ML-r²SCAN gives amorphous In<sub>0.63</sub>Zn<sub>0.24</sub>Sn<sub>0.06</sub>Ga<sub>0.07</sub>O<sub>1.41</sub> (remark: a learned potential made the glass) an ε<sub>s</sub> of 15. ML-r²SCAN predicts that amorphous Ge65B7S28 (remark: a learned potential made the glass) has an ε<sub>s</sub> of 20. ML-r²SCAN predicts that amorphous Ge<sub>0.46</sub>Hf<sub>0.32</sub>Al<sub>0.12</sub>Nb<sub>0.1</sub>O<sub>1.99</sub> (remark: a learned potential made the glass) has an ε<sub>s</sub> of 11. ML-r²SCAN predicts that amorphous La67Mo25Na8 oxide (remark: a learned potential made the glass) has an ε<sub>s</sub> of 21. ML-r²SCAN gives amorphous Ta38Zr30Ti19Fe13 oxide (remark: a learned potential made the glass) an ε<sub>s</sub> of 21. ML-r²SCAN predicts that amorphous Ge<sub>0.58</sub>S<sub>0.22</sub>Si<sub>0.1</sub>Sn<sub>0.1</sub> (remark: a learned potential made the glass) has an ε<sub>s</sub> of 23. ML-r²SCAN gives amorphous Si72Al22B6 oxide (remark: a learned potential made the glass) an ε<sub>s</sub> of 4.3. ML-r²SCAN gives amorphous Hf66Zr21S13 oxynitride with 50% N (remark: a learned potential made the glass) an ε<sub>s</sub> of 25.